Estimates for ideal, clean interfaces

* film of CrB₄(001) on PtO₂(100): ML-predicted r2SCAN+rVV10 (remark: this method failed a lab check: work of separation) ideal work of separation (W_sep) 4.6 J/m^2
* Pm-3m NbIr3(100) on Im-3m Nb(100): ML-predicted r2SCAN+rVV10 ideal work of separation (W_sep) 5.6 J/m^2
* Ccce AuSn4(001) on Pm-3m FeNi3(111): ML-predicted r2SCAN+rVV10 ideal work of separation (W_sep) 2.6 J/m^2
* film of Cu(111) on TmIn₃(110): ML-predicted r2SCAN+rVV10 ideal work of separation (W_sep) 2.3 J/m^2
* P4/mmm MnGa(001) on Fd-3m ZnAl2O4(110): ML-predicted r2SCAN+rVV10 (remark: this method failed a lab check: work of separation) ideal work of separation (W_sep) 2.1 J/m^2
* Pm-3m LaB6(111) on Pm-3m SrTl(111): ML-predicted r2SCAN+rVV10 ideal work of separation (W_sep) 1.6 J/m^2
* film of Ti₂InN(0001) on ZrS(001): ML-predicted r2SCAN+rVV10 ideal work of separation (W_sep) 3 J/m^2
* film of hexagonal BN(0001) on YNiBi(110): ML-predicted r2SCAN+rVV10 ideal work of separation (W_sep) 0.4 J/m^2
* film of Nb₃Ge(111) on Au(111): ML-predicted r2SCAN+rVV10 ideal work of separation (W_sep) 3.4 J/m^2
* film of Li(110) on LaCuOS(101): ML-predicted r2SCAN+rVV10 (remark: this method failed a lab check: work of separation) ideal work of separation (W_sep) 1.3 J/m^2
* film of V₆Si₅(110) on OsAl₂(101): ML-predicted r2SCAN+rVV10 (remark: this method failed a lab check: work of separation) ideal work of separation (W_sep) 3.5 J/m^2
* film of In(110) on NbPd₃(112): ML-predicted r2SCAN+rVV10 ideal work of separation (W_sep) 2.6 J/m^2